Rough figures, taken from calculations and perturbed at random

With approximate HSE06 hybrid DFT, we obtain for an arsenic–boron divacancy in cubic BAs (F-43m, cubic) (remark: v_As–v_B(-1) can rearrange into a lower defect; v_As–v_B can rearrange into a lower defect; v_As(0) can rearrange into a lower defect) a binding energy (positive if they attract) (Fermi level at mid-gap) of 2.91 eV. Calculations on migration of the S interstitial in zircon-type HfSiO4 (doubly positive) with approximate r2SCAN meta-GGA yield a migration barrier (along [0 0 1]) of 1.64 eV. With approximate HSE06 hybrid DFT, we obtain for Ga-site C next to Ga-site Mn in wurtzite GaN (P63mc, hexagonal) a binding energy (positive if they attract) (C_Ga(+1) + Mn_Ga(0) → C_Ga–Mn_Ga(+1)) of 0.63 eV. Calculations on C-site B next to C-site B in 4H-SiC with approximate HSE06 hybrid DFT (remark: B_C–B_C(+4) may not be converged; at or just beyond a band edge in HSE06) yield a transition level above valence band (+4/+1) of 0.05 eV. Calculations on Si-site Hf next to a missing Si atom in alpha-quartz SiO2 (P3221, trigonal) with approximate HSE06 hybrid DFT (remark: the host may rearrange around Hf_Si–v_Si(-1); Hf_Si–v_Si can rearrange into a lower defect) yield a transition level above valence band (0/-1) of 2.02 eV. Calculations on Fe migration by the interstitial mechanism in AlN (P63mc) (wurtzite, charge +2) with approximate HSE06 hybrid DFT (remark: At the highest saddle the closed shell isn't the lowest electronic state; If the spin changes on the way, to 4 unpaired electrons, the barrier in r2SCAN could be as low as 1.30 eV; In HSE06 the form with 4 unpaired electrons is 0.10 eV lower, and its own barrier is 1.11 eV; If the spin changes on the way, to 2 unpaired electrons, the barrier in r2SCAN in the smaller cell could be as low as 1.97 eV) yield a migration barrier (within the (0 0 1) plane) of 2.85 eV. Calculations on Hf-site In next to Hf-site Si in monoclinic HfO2 with approximate HSE06 hybrid DFT (remark: the host may rearrange around In_Hf–Si_Hf(+1); the host may rearrange around In_Hf–Si_Hf(+2)) yield a transition level below conduction band (+2/+1) of 5.94 eV. Calculations on Mg on B's site next to a vacancy of B in BN (F-43m) with approximate HSE06 hybrid DFT (remark: Mg_B–v_B(-4) may not be converged; Mg_B–v_B can rearrange into a lower defect; v_B(-3) may not be converged) yield a binding energy (positive if they attract) (Mg_B(-1) + v_B(-3) → Mg_B–v_B(-4)) of -1.78 eV. With approximate r2SCAN meta-GGA, we obtain for Mn migration by the interstitial mechanism in InGaZnO4 (P2/m) (ordered crystalline, charge +3, unpaired electrons: 4) (remark: In r2SCAN a form with the displaced host atom further from the guest, or the host further rearranged, lies up to 0.1 eV below the lowest compact form) a migration barrier (along [0 1 0]) of 0.97 eV. Calculations on F-site O next to an interstitial H atom in fluorite CaF2 with approximate HSE06 hybrid DFT yield a binding energy (positive if they attract) (O_F(-1) + H_i(+1) → O_F–H_i(0)) of 3.34 eV. Calculations on migration of the Au interstitial in bulk 2H-WSe2 (singly positive) with approximate r2SCAN meta-GGA (remark: r2SCAN's barrier changed by -0.12 eV from the smaller supercell to the larger, so it may not be converged in the cell's size) yield a migration barrier (within the (0 0 1) plane) of 0.65 eV. Calculations on O-site Cl next to an interstitial H atom in monoclinic Ga2O3 with approximate HSE06 hybrid DFT yield a binding energy (positive if they attract) (between neutral defects) of -0.3 eV.